Calculated results with some random noise added

[approximate HSE06] monoclinic HfO2, substitutional sulfur on the oxygen sublattice: (+2/0) level measured from the valence band maximum = 2.25 eV